Approximate values from a learned model (not calculations):

Q: What does ML-DFT-r2SCAN give for Rb6WO6 (space group R-3)?
A: The shear modulus is 14.2 GPa.